Output of a DFT surrogate (not calculations).

ML-r2SCAN+rVV10 with HSE06 band edges predicts that ML BiOCl on a TaN(100) electrode (remark: this method failed a lab check) has a Schottky barrier height for electrons of -0.6 eV.
ML-r2SCAN+rVV10 with HSE06 band edges gives ML ZrSe2 on an Os(0001) electrode (remark: this method failed a lab check) a Schottky barrier height for electrons of 0.4 eV.
ML-r2SCAN+rVV10 with HSE06 band edges gives ML MoSSe (S side down) on an Ir(100) electrode (remark: this method failed a lab check) a Schottky barrier height for electrons of 0.8 eV.
ML-r2SCAN+rVV10 with HSE06 band edges predicts that ML ZrNCl on an Ag(100) electrode (remark: this method failed a lab check) has a Schottky barrier height for electrons of 0.1 eV.
ML-r2SCAN+rVV10 with HSE06 band edges predicts that ML Bi2Te3 on a 1T-TaSe2 electrode (remark: this method failed a lab check) has a Schottky barrier height for electrons of -0.1 eV.
ML-r2SCAN+rVV10 with HSE06 band edges predicts that monolayer GaSe on TiN(110) (remark: this method failed a lab check) has a Schottky barrier height for electrons of 0.9 eV.
ML-r2SCAN+rVV10 with HSE06 band edges gives ML h-BN on a Sb(0001) electrode (remark: this method failed a lab check) a Schottky barrier height for electrons of 3.1 eV.
ML-r2SCAN+rVV10 with HSE06 band edges gives ML GeSe on a Pd(110) electrode (remark: this method failed a lab check) a Schottky barrier height for electrons of 1.0 eV.
ML-r2SCAN+rVV10 with HSE06 band edges gives ML MoTe2 on a Pd(100) electrode (remark: this method failed a lab check) a Schottky barrier height for electrons of 0.9 eV.
ML-r2SCAN+rVV10 with HSE06 band edges predicts that ML BiOI on an In(001) electrode (remark: this method failed a lab check) has a Schottky barrier height for electrons of -0.4 eV.
ML-r2SCAN+rVV10 with HSE06 band edges predicts that ML ZrNCl on a Fe(110) electrode (remark: this method failed a lab check) has a Schottky barrier height for electrons of 0.1 eV.
ML-r2SCAN+rVV10 with HSE06 band edges predicts that monolayer arsenene on Zr(10-10) (remark: this method failed a lab check) has a Schottky barrier height for electrons of 1.3 eV.